Compound, Functional, Remark, Young's modulus (Y) [GPa]
amorphous Si38.7Zr3.4O5.2N52.7, ML-r2SCAN+rVV10, a learned potential made the glass, 231